Crystal & Space group & Theory & Remark & Result \\
\hline
In$_{0.1875}$Al$_{0.8125}$As$_{0.75}$P$_{0.25}$/In$_{0.8125}$Al$_{0.1875}$As heterojunction on a (001) InAs substrate & - & ML-HSE06+SOC & this method failed a lab check & hole barrier from the first layer into the second -0.11 eV \\
Al$_{2}$Mg$_{2}$O$_{5}$ & P-3m1 & ML-HSE06 with spin-orbit coupling where it matters, over all directions & - & mean electron effective mass 0.39 m_e \\